Formula	Space group	System	Theory	Remark	Result
YSb on ZnTe(001)	-	-	ML-DFT-r2SCAN	-	interfacial energy -0.08 J m⁻²
InP2	P41212	(001) face, from the bulk band edges	ML-DFT-r2SCAN	-	valence band maximum below the vacuum level 5.10 eV
RuZn3 on ZnS(001)	-	-	ML-r2SCAN with HSE06 band edges	this method failed a lab check	φBn 1.36 eV
NiIn7Ti4O8	Imm2	-	ML-DFT-r2SCAN	-	incompressibility 68 GPa
amorphous Co-P-C (17 at.% P and 5 at.% C, balance Co)	-	-	ML-DFT-r2SCAN	a learned potential made the glass; the modulus is about 15% above a fully relaxed glass's	Young's modulus of elasticity 163 GPa
NiHfBaCO6	P21	-	ML-r2SCAN+U	without LO-TO splitting	ω_max(Γ) 1402 cm^-1
interface of SrSnO3 with KTaO3 on SrTiO3(001)	-	-	an ML model of a dielectric-dependent hybrid+SOC	this method failed a lab check	conduction-band offset (KTaO3 minus SrSnO3) -0.50 eV
CsSAg	Pnna	-	ML-DFT-HSE06	-	predicted bandgap 2.96 eV